Estimates for ideal, clean interfaces

Formula; Theory; Remark; Work of separation [J/m²]
F-43m ZnSe(100) on P42/mbc SeO2(100); surrogate r2SCAN+rVV10; -; 0.43
Ta₂C (101̄0) on a PdSe₂ (001) substrate; surrogate r2SCAN+rVV10; this method failed a lab check: work of separation; 3.33